Machine-learning estimates, not calculations

crystal	space group	system	theory	migration barrier [eV]
MgO	#225	migration of the Sr interstitial, rock-salt, charge state +2	ML-estimated DFT-r2SCAN	1.78
SZn	#216	migration of the As interstitial, zinc-blende, charge state 0	ML-DFT-r2SCAN	0.66
CSi	#186	vacancy-assisted diffusion of substitutional Cl on C sites, 4H, charge state +1	ML-estimated DFT-r2SCAN	3.92
O2Zr	#137	migration of the Pt interstitial, tetragonal, charge state 0	ML-DFT-r2SCAN	1.52
O4SiZr	#141	vacancy-assisted diffusion of substitutional Te on O sites, zircon-type, charge state +2	estimated DFT-HSE06	3.53
GeO2	#136	migration of the Ga interstitial, rutile, charge state +1	ML-DFT-HSE06	0.48
La2O3	#164	migration of the Br interstitial, hexagonal, charge state +1	ML-estimated DFT-r2SCAN	1.01